{"formula": "VZn2BiO6", "sg": "P-1, #2", "xc": "ML-r2SCAN+rVV10", "estimated band gap [eV]": 2.97}
{"formula": "interface of AlSb0.125As0.875 with Ga0.25Al0.75As on a (001) In0.4375Al0.5625P substrate", "xc": "ML-HSE06+SOC", "remark": "this method failed a lab check", "electron barrier from the first layer into the second [eV]": 0.19}
{"formula": "BL Ta3InSe8", "xc": "ML-r2SCAN+rVV10", "remark": "this method failed a lab check", "work of separation [J/m²]": 0.323}
{"formula": "film of MAX-phase Zr2InN(0001) on rhombohedral GeSb2Te4(0001)", "xc": "ML-r2SCAN+rVV10 with HSE06 band edges", "remark": "this method failed a lab check", "electron barrier [eV]": -0.10}
{"formula": "85.7ZrO2·11.4Nb2O5·2.9Ta2O5 glass", "xc": "ML-DFT-r2SCAN", "remark": "a learned potential made the glass", "static dielectric constant": 24.0}
{"formula": "73.4HfO2·16.5Li2O·10.1B2O3 glass", "xc": "ML-r2SCAN+rVV10", "remark": "a learned potential made the glass", "density [g/cm³]": 7.32}
{"formula": "Re(0001) contact to 1L WSe2", "xc": "ML-r2SCAN+rVV10 with HSE06 band edges", "remark": "this method failed a lab check", "electron barrier [eV]": 0.68}
{"formula": "Ba2Ge3O12Te2", "sg": "P4/nbm, #125", "case": "temperature: 300", "xc": "ML-DFT-r2SCAN", "mean lattice thermal conductivity with one isotope of each element at 300 K by the Boltzmann equation in r2SCAN [W/(m K)]": 1.89}
{"formula": "Bi2CuTiO6", "sg": "P21/c", "case": "Bi and Ti on each other's sites, charge: 0", "xc": "ML-DFT-r2SCAN", "energy to exchange two nearby atoms [eV]": 1.58}
{"formula": "W3Cd/a-Al2O3 interface, with 4.5 O/nm² at the interface", "xc": "ML-DFT-r2SCAN", "remark": "a learned potential made the glass; this method failed a lab check", "effective work function [eV]": 4.59}
{"formula": "Sr2LaTaNb2N6", "sg": "P1", "case": "(110) surface", "xc": "ML-DFT-r2SCAN", "surface energy [J/m2]": 1.19}
{"formula": "LaIn7O12", "sg": "Cmmm", "case": "La on In's site, in the growth that favours it most", "xc": "ML-r2SCAN with HSE06 band edges", "remark": "further charges may be stable", "formation energy with Fermi level in mid gap [eV]": 0.67}